Predictions of a model fitted to DFT for materials that may not exist (not simulated directly)

[ML-r2SCAN+rVV10 with HSE06 band edges] ZrRu(100) contact on InP(100) (remark: this method failed a lab check): n-SBH = 0.46 eV
[ML-r2SCAN+rVV10 with HSE06 band edges] Re(0001) contact on BaO2(001) (remark: this method failed a lab check): n-SBH = 3.07 eV
[ML-r2SCAN+rVV10 with HSE06 band edges] Fm-3m Rh(110) on R-3 TiNb3O6(10-11) (remark: this method failed a lab check): n-SBH = 0.72 eV
[ML-r2SCAN+rVV10 with HSE06 band edges] P4/mmm Sr2Nb5O9(001) on I-42m Cu2CdGeTe4(001) (remark: this method failed a lab check): n-SBH = 0.03 eV